Output of a DFT surrogate for possibly hypothetical materials (not first-principles results):

Calculations on MgCoF₅ (C2/c) with ML-r2SCAN+U and HSE06 yield a refractive index of 1.516. With ML-r2SCAN and r2SCAN+rVV10, we obtain for Rb₂Ga₂P₂S₉ (Pmn2₁) a refractive index of 2.00.